{"formula": "CoLaN3 (001)", "sg": "P2_1/m", "xc": "ML-r2SCAN", "E_surf [J/m2]": 0.69}
{"formula": "V2Be2ThN6", "sg": "P-4m2", "case": "interstitial vanadium", "xc": "ML-HSE06", "remark": "further charges may be stable", "charge-state transition level (+1/0) referenced to the VBM [eV]": 2.04}
{"formula": "Se29Al29Ge26Sb16 glass", "xc": "ML-r²SCAN with HSE06's shift", "remark": "a learned potential made the glass; this method failed a lab check", "estimated Tauc-plot optical bandgap [eV]": 1.06}
{"formula": "NaRbCs2F4", "sg": "Pc", "xc": "ML-r2SCAN", "ε_elec from r2SCAN": 2.14}
{"formula": "FeAlV2O8", "sg": "P-1", "xc": "ML-HSE06", "estimated bandgap energy [eV]": 3.44}
{"formula": "Rb6Cs6H4ICl7", "sg": "P-1", "xc": "ML-r²SCAN+rVV10", "hole effective mass mh* [mₑ]": 13.9}
{"formula": "orthorhombic CaCl2 (010) on a cubic HfO2 (111) substrate", "xc": "ML-r²SCAN+rVV10", "remark": "this method failed a lab check", "ideal work of separation (W_sep) [J/m2]": 0.66}
{"formula": "amorphous Hf53Co47 oxide", "xc": "ML-r2SCAN", "remark": "a learned potential made the glass", "static dielectric constant": 17.6}